# Neural-network predictions for real and hypothetical materials

We ran ML-r²SCAN+U on Cd and Ti on each other's sites in CdTi2O5 (space group Pbcn) (charge: 0) and found that its defect formation energy E_form of a closely spaced antisite pair is 1.75 eV.

We ran ML-r²SCAN on amorphous Si50Ca25Y25 oxynitride with 11% N (remark: a learned potential made the glass) and found that its energy of formation per atom is -3.07 eV atom⁻¹.

When a BiCuZr2N4(100) slab (space group No. 63) (from the bulk band edges) is calculated with ML-HSE, the ionization potential (IP) is 4.28 eV.

We ran ML-r²SCAN on Ca2La6Co5Ni18 (space group No. 11) and found that its shear modulus is 37.7 GPa.

We ran ML-r²SCAN+rVV10 on glassy Si–Ti–B–Ca–O (17.8 at.% Si, 8.2 at.% Ti, 5.7 at.% B, 3.9 at.% Ca and 64.4 at.% O) (remark: a learned potential made the glass) and found that its ΔE_form is -3.02 eV atom⁻¹.

We ran ML-r²SCAN+rVV10 on glassy B–Al–Si–P–O (17.3 at.% B, 11.3 at.% Al, 6 at.% Si, 3 at.% P and 62.4 at.% O) (remark: a learned potential made the glass) and found that its Young's modulus (Y) is 53 GPa.

We ran ML-RPBE on an Ag3Be2P(001) slab (space group No. 123) and found that its Ead of H using RPBE is 0.25 eV.

We ran ML-r²SCAN on an AuZn6Ga12(3-1-24) slab (space group No. 148) and found that its surface energy is 0.62 J m⁻².

When NaYbP4O12 (space group C2/c) is calculated with ML-r²SCAN, the ion-clamped dielectric constant is 2.58.

When hexagonal Nb2AlC(0001) deposited on trigonal hafnium diselenide (0001) is calculated with ML-r²SCAN+rVV10 with HSE06 band edges (remark: this method failed a lab check), the n-SBH is 0.11 eV.

When SrMg2Sb2 (space group I4/mmm) is calculated with ML-r²SCAN+rVV10 (remark: without LO-TO splitting), the highest phonon wavenumber at q = 0 (without LO–TO splitting) is 274 cm^-1.

We ran ML-r²SCAN on the (221) surface of CaPd2Au3 (space group Cmmm) and found that its work function φ is 4.32 eV.

We ran ML-r²SCAN on a TiGa2Al2(122) slab (space group No. 63) and found that its work function φ is 4.27 eV.

When neutral V_Se in Lu2Se3 (space group No. 114) (Se-rich growth conditions) is calculated with ML-r²SCAN, the E_form is 4.15 eV.

We ran ML-r²SCAN on C20H18O (space group P-1) (remark: without LO-TO splitting) and found that its highest phonon wavenumber at q = 0 (without LO–TO splitting) is 3173 cm^-1.

We ran ML-r²SCAN+rVV10 on glassy GeAsSe (atomic ratio Ge:As:Se = 22:15:63) (remark: a learned potential made the glass) and found that its Young's modulus (Y) is 15.0 GPa.

When Pt3TiO5 (space group No. 10) is calculated with ML-HSE, the ΔHf is -1.33 eV atom⁻¹.

When LiAlRh3 (space group Pnma) is calculated with ML-HSE06+D3, the ΔHf is -0.48 eV atom⁻¹.

When TlCuSe4 (space group No. 14) is calculated with ML-r²SCAN+rVV10, the conduction-band effective mass is 0.48 mₑ.

When La5Sc3O12 (space group No. 113) is calculated with ML-r²SCAN, the conduction-band effective mass is 1.04 mₑ.

When Ba3Fe2Ge4O14 (space group Pnn2) is calculated with ML-r²SCAN+U, the ΔHf is -2.31 eV atom⁻¹.

We ran ML-r²SCAN+rVV10 on Ag2GeSbSn4 (space group No. 11) and found that its plasma frequency is 5.51 eV.

When purple plague/aluminum nitride (0001) is calculated with ML-r²SCAN, the interfacial energy γ is 2.00 J m⁻².

When Ca0.5Sr0.5SnO3/potassium tantalate, pseudomorphic on SrSnO3(001) is calculated with an ML model of a dielectric-dependent hybrid+SOC (remark: this method failed a lab check), the barrier height for electrons going from Sr0.5Ca0.5SnO3 to KTaO3 is -0.22 eV.